A fitted model's guesses for known or invented materials.

Crystal, Symmetry, System, Theory, Remark, Result
In36Se18TcTe17, "P3m1, #156", -, ML-r2SCAN, -, "isotope-pure κ_ph at room temperature, averaged over directions (BTE, r2SCAN) 2.67 W m-1 K-1"
amorphous Sb39S61, -, -, ML-r²SCAN+rVV10, a learned potential made the glass, formation energy per atom -0.20 eV/atom
PuSbTe, "P4/nmm, #129", (201) slab, ML-r²SCAN+rVV10, -, electron work function 4.31 eV
AgIr2, "Fd-3m, #227", (210) slab, ML-RPBE, -, RPBE adsorption energy of CH3 0.67 eV